ML estimates for materials that may not exist (not calculations):

compound, space group, functional, remark, result
As4Ca3P6Re2Sn6, "R-3m, #166", ML-r²SCAN+rVV10, -, bare plasma frequency ωpl 1.7 eV
Zr5Ge3 on a c-BN(001) substrate, -, ML-r²SCAN with HSE06 band edges, this method failed a lab check, n-type SBH 3.2 eV